Estimated by a model fitted to DFT

At the ML-HSE06 level, Se on O's site next to Zr on Ge's site in rutile GeO2 (P42/mnm) shows a binding energy of the complex (positive means attraction) for Se_O²⁺ + Zr_Ge⁰ → (Se_O-Zr_Ge)²⁺ of 0.18 eV. At the ML-predicted HSE06 level, a Mg–Na defect pair (Mg_Hf–Na_i) in monoclinic hafnium oxide (P21/c, monoclinic) shows a binding energy of the complex (positive means attraction) for Mg_Hf⁰ + Na_i⁺ → (Mg_Hf-Na_i)⁺ of 0.57 eV. According to ML-HSE06, Cd on Zr's site next to interstitial H in monoclinic ZrO2 (P21/c) has a binding energy of the complex (positive means attraction) for Fermi level at the host's own trapped hole's level of 0.17 eV. At the ML-estimated HSE06 level, interstitial F next to interstitial vanadium (V, which isn't a vacancy) in diamond cubic Si (Fd-3m) shows a binding energy of the complex (positive means attraction) for neutral defects of 1.82 eV.